At the ML-r2SCAN+U shifted to the HSE06 gap level, PdCrMn₃O₈ (C2/m) shows a Abbe number of 8.0.

According to ML-r2SCAN+U shifted to the HSE06 gap, Mn₂Ge₄OF₁₁ (C2/c) has a Abbe number of 32.0.

According to ML-r2SCAN+U shifted to the HSE06 gap, Sr₃ZnNb₂O₉ (P3̄m1) has a Abbe number of 28.6.

According to ML-r2SCAN shifted to the HSE06 gap, NaPbAl₅O₉ (P2₁/c) has a Abbe number of 39.8.

According to ML-r2SCAN+rVV10 shifted to the HSE06 gap, C₁₇H₁₃AgFP₃S (P1̄) has a Abbe number of 18.5.

According to ML-r2SCAN+rVV10 shifted to the HSE06 gap, KAgSc₂O₄ (P3̄m1) has a Abbe number of 26.7.

According to ML-r2SCAN shifted to the HSE06 gap, Bi₂SeF₄ (R3̄m) has a Abbe number of 10.3.

According to ML-r2SCAN shifted to the HSE06 gap, AgYAs₂O₇ (C2) has a Abbe number of 43.1.

According to ML-r2SCAN shifted to the HSE06 gap, Ba3SrCa2W2O12 (P1) has a Abbe number of 28.4.

According to ML-r2SCAN+rVV10 shifted to the HSE06 gap, Sr5Al2S8 (Cmce) has a Abbe number of 22.1.

According to ML-r2SCAN shifted to the HSE06 gap, ordered Zn₂Si₀.₅Ge₀.₅S₄ (Fd3̄m) has a Abbe number of 12.9.

According to ML-r2SCAN+rVV10 shifted to the HSE06 gap, C18I13Br2Cl (C2) has a Abbe number of 13.1.

At the ML-r2SCAN+rVV10 shifted to the HSE06 gap level, Sr₆Cd₄BiSe₂Br₁₉ (Pnma) shows a Abbe number of 16.3.

At the ML-r2SCAN shifted to the HSE06 gap + SOC level, CaAg₂(CO₃)₂ (R3̄) shows a Abbe number of 37.8.

According to ML-r2SCAN+U shifted to the HSE06 gap, Fe₃Y₇O₁₃Cl (R3c) has a Abbe number of 26.6.

At the ML-r2SCAN+U+rVV10 shifted to the HSE06 gap level, K₂SrMnPb₂Cl₁₀ (Cm) shows a Abbe number of 25.7.